# Properties predicted by machine learning for materials that may not exist

Formula	Space group	Theory	Remark	Highest optical phonon frequency at Γ [1/cm]
europium dicarbide	I4/mmm, No. 139	ML-DFT-r2SCAN	without LO-TO splitting	1883
Gd4Zn5Ge6	Cmc21, No. 36	ML-DFT-r2SCAN	without LO-TO splitting	237
Nb3In8Ga2Ni5Sb15	P-1	ML-HSEsol	without LO-TO splitting	271
TlSn(SO4)2	R-3, No. 148	ML-DFT-r2SCAN	without LO-TO splitting	1190